SiO$_2$(0001) (quartz type)–Pb(001) interface | ML-r2SCAN+rVV10 with HSE06 band edges | electron barrier 1.84 eV